Crystal, Space group, System, Functional, Remark, Result
Zn3BeTe4, P-43m, Li on Zn's site, ML-HSE06, further charges may be stable, ε(0/−1) − E_v 0.08 eV
Ag, P63/mmc, dilute Ga solute, ML-r²SCAN, -, dissolution energy from the elemental solute -0.06 eV
ML PdSe2/Pt(111), -, -, ML-r²SCAN+rVV10 with HSE06 band edges, this method failed a lab check, electron barrier height 1.05 eV
Bi3Sc9C4Cl4O9, P6_3mc, -, ML-r²SCAN, -, bulk modulus 52 GPa
stack with a mixed oxide of actinium (50%) and samarium (50%) between amorphous SiO2 and amorphous HfO2, -, -, ML-r²SCAN, a learned potential made the glass; this method failed a lab check; the HfO2 is largely crystalline, shift in threshold voltage -0.558 V
crystalline TaN–a-SiO2 interface, -, -, ML-r²SCAN, a learned potential made the glass, work of separation W_sep without relaxation 0.58 J/m2
ZrTeSe4 (100), P2/m, -, ML-r²SCAN+rVV10, -, ionization energy 5.80 eV
SiN2S2O8F6, C2/m, -, ML-HSE06, -, high-frequency dielectric constant 2.19
C11H11N3O, P-1, -, ML-r²SCAN+rVV10, -, hole effective mass 8.1 m_e
a-Si0.63La0.37O0.64N0.78, -, -, ML-r²SCAN with HSE06's shift, a learned potential made the glass; this method failed a lab check, estimated optical band gap E_g from the Tauc plot 4.12 eV
In3NSe3, P2_1/c, -, ML-r²SCAN and r²SCAN+rVV10, -, low-frequency dielectric constant 14.1
Hf2MnMo2O11, I-4, -, ML-PBEsol+U, without LO-TO splitting, top zone-centre optical mode 895 cm-1
Fe4YBaP4, P4/mmm, -, ML-r²SCAN, -, elastic shear modulus 50 GPa
In0.1875Al0.625Ga0.1875As/Cd0.125Zn0.875Se heterostructure grown on Hg0.5Cd0.5S(001), -, -, ML-HSE06+SOC, this method failed a lab check, valence band discontinuity ΔE_v (positive if higher in In0.1875Al0.625Ga0.1875As) 0.54 eV
a-Hf0.68Al0.32O0.74N0.74, -, -, ML-r²SCAN+rVV10, a learned potential made the glass, formation energy E_f -2.55 eV per atom
LiGaSe2O6 (100), I-42d, -, ML-r²SCAN, -, surface formation energy 0.54 J/m2